Surrogate-model predictions

* Fd-3m HfMo2(110) on Fm-3m Li2Se(110): ML-predicted r2SCAN+rVV10 (remark: this method failed a lab check: work of separation) work of separation 1.6 J m-2
* ScTaO4 (010) covered by Tc (10-10): ML-predicted r2SCAN+rVV10 (remark: this method failed a lab check: work of separation) work of separation 1.4 J m-2
* BaNb7O9 (001) covered by Au (100): ML-predicted r2SCAN+rVV10 work of separation 1.4 J m-2
* Y3TaO7 (110) covered by hexagonal Co (0001): ML-predicted r2SCAN+rVV10 (remark: this method failed a lab check: work of separation) work of separation 1.5 J m-2
* P4/mmm NbRu(101) on Pnma CaSnO3(010): ML-predicted r2SCAN+rVV10 (remark: this method failed a lab check: work of separation) work of separation 3.4 J m-2
* Ca (111)–RhSi (001) interface: ML-predicted r2SCAN+rVV10 (remark: this method has passed no lab check, and failed one on pairs that react) work of separation 2.6 J m-2
* YPd3 (111) covered by Pd3Sn (111): ML-predicted r2SCAN+rVV10 work of separation 3.4 J m-2
* CsICl2 (01-12) covered by CoAl (110): ML-predicted r2SCAN+rVV10 (remark: this method failed a lab check: work of separation) work of separation 1.6 J m-2
* AlF3 (0001) covered by SrPd5 (0001): ML-predicted r2SCAN+rVV10 (remark: this method failed a lab check: work of separation) work of separation 0.8 J m-2
* Fm-3m TbTe(100) on I-43m Pd16S7(110): ML-predicted r2SCAN+rVV10 work of separation 2.2 J m-2
* R32 Ni3Se2(10-11) on R-3m PdCoO2(01-12): ML-predicted r2SCAN+rVV10 work of separation 1.5 J m-2
* Fd-3m LaMg2(111) on Pm-3m NdHg(111): ML-predicted r2SCAN+rVV10 work of separation 1.8 J m-2
* MoN (10-10) covered by PtGe (001): ML-predicted r2SCAN+rVV10 work of separation 2.3 J m-2
* Zr3GeO8 (103) covered by SrCaSi (100): ML-predicted r2SCAN+rVV10 work of separation 2.2 J m-2
* TaB2 (10-11) covered by Ti2O (0001): ML-predicted r2SCAN+rVV10 work of separation 4.7 J m-2
* ScAl3 (111) covered by Al (100): ML-predicted r2SCAN+rVV10 work of separation 2.1 J m-2
* PtGe (001) covered by YbSi2 (11-21): ML-predicted r2SCAN+rVV10 work of separation 2.1 J m-2
* Pm-3m SrTiO3(110) on I41/a BaAu2O4(112): ML-predicted r2SCAN+rVV10 work of separation 1.7 J m-2
* MgTi2O5 (110) covered by TiSi (210): ML-predicted r2SCAN+rVV10 (remark: this method failed a lab check: work of separation) work of separation 1.3 J m-2
* CsPbCl3 (110) covered by Si (110): ML-predicted r2SCAN+rVV10 work of separation 0.6 J m-2
* AgMg (110)–C49-type TiSi2 (111) interface: ML-predicted r2SCAN+rVV10 (remark: this method has passed no lab check, and failed one on pairs that react) work of separation 1.8 J m-2
* La10Si8O3 (10-10) covered by Ru7B3 (10-10): ML-predicted r2SCAN+rVV10 work of separation 3.5 J m-2
* Fm-3m HoTe(100) on Pa-3 PdSb2(100): ML-predicted r2SCAN+rVV10 work of separation 1.1 J m-2
* CdP2 (100) covered by YPt2 (110): ML-predicted r2SCAN+rVV10 (remark: this method failed a lab check: work of separation) work of separation 2.1 J m-2
* Co2Si (001) covered by Nb3Si (100): ML-predicted r2SCAN+rVV10 work of separation 4.2 J m-2
* Si2N2O (010) covered by MgSb2O6 (100): ML-predicted r2SCAN+rVV10 work of separation 3.2 J m-2
* SnSe (111) (Cmcm) covered by TiGe2 (111): ML-predicted r2SCAN+rVV10 (remark: this method failed a lab check: work of separation) work of separation 0.8 J m-2
* Rb2HgO2 (001) covered by TiAl3 (001): ML-predicted r2SCAN+rVV10 (remark: this method failed a lab check: work of separation) work of separation 0.5 J m-2
* InSb (110) covered by Cu3TaSe4 (110): ML-predicted r2SCAN+rVV10 work of separation 0.6 J m-2
* HoTl (110) covered by Ti2AlC (0001): ML-predicted r2SCAN+rVV10 work of separation 3 J m-2
* HfIr3 (111) covered by Cu2GeTe3 (121): ML-predicted r2SCAN+rVV10 work of separation 2.7 J m-2
* CoPt (001) covered by Zr9S2 (001): ML-predicted r2SCAN+rVV10 work of separation 4.6 J m-2